Approximate values from a learned model (not simulated directly)

Formula  Space group  Functional  Cohesion energy calculated with SO coupling [eV/atom]
tetragonal MnPd5Zn2  I4/mmm  ML-DFT (r2SCAN)  3.85
orthorhombic Rb3PbI5  P212121  ML-r2SCAN+rVV10  2.53
cubic CaLaMgTaO6  F-43m  ML-DFT (r2SCAN)  6.57
hexagonal TaMoAuZn  P6/mmm  ML-DFT (r2SCAN)  4.58